Surrogate-model predictions

PtAl(111) [P2₁3] on top of RbDyO₂(0001) [R3̄m] by estimated r2SCAN+rVV10 (remark: this method failed a lab check: work of separation) -> work of separation 0.63 J/m²
Pmn21 Ag3AsS4(010) on C2/c YNbO4(22-1) by estimated r2SCAN+rVV10 -> work of separation 0.69 J/m²
P-6m2 WC(10-10) on Fm-3m SrF2(110) by estimated r2SCAN+rVV10 (remark: this method failed a lab check: work of separation) -> work of separation 0.5 J/m²
Fm-3m Rh(110) on F-43m TiPtSn(110) by estimated r2SCAN+rVV10 (remark: this method failed a lab check: work of separation) -> work of separation 4.16 J/m²